Estimated by a model fitted to DFT

Crystal & Theory & Remark & Work of separation [J m-2] \\
\hline
SrSnO$_3$(001) on top of LaGaO$_3$(100) & surrogate r²SCAN+rVV10 & - & 3.06 \\
AuZn(111) on top of Ca(100) & surrogate r²SCAN+rVV10 & - & 2.57 \\
SrAg$_5$(0001) on top of CsCuO(110) & surrogate r²SCAN+rVV10 & this method failed a lab check: work of separation & 0.39 \\
Tb(0001) on top of B$_6$As(01$\bar{1}$2) & surrogate r²SCAN+rVV10 & this method failed a lab check: work of separation & 3.72 \\
InTe(110) on top of Sr$_2$GeSe$_4$(010) & surrogate r²SCAN+rVV10 & this method failed a lab check: work of separation & 0.52 \\
P3121 AlAsO4(0001) on Fm-3m SrCl2(111) & surrogate r²SCAN+rVV10 & - & 0.99 \\
Pd(110) on top of Ti$_5$Si$_3$(10$\bar{1}$1) & surrogate r²SCAN+rVV10 & - & 4.98 \\
P21/m Ir4Si5(001) on I4/m Ba2CaWO6(110) & surrogate r²SCAN+rVV10 & this method failed a lab check: work of separation & 1.81 \\
orthorhombic perovskite BaTiO$_3$(100) on top of Pr$_2$O$_2$Se(01$\bar{1}$1) & surrogate r²SCAN+rVV10 & - & 1.52 \\
HgPo(100) on top of CaCN$_2$(01$\bar{1}$2) & surrogate r²SCAN+rVV10 & this method failed a lab check: work of separation & 0.31 \\
Sc$_5$Si$_3$(0001) on top of TaAs(103) & surrogate r²SCAN+rVV10 & - & 2.28 \\
hexagonal GaN(10$\bar{1}$0) on top of HgCdO$_2$(100) & surrogate r²SCAN+rVV10 & - & 1.1 \\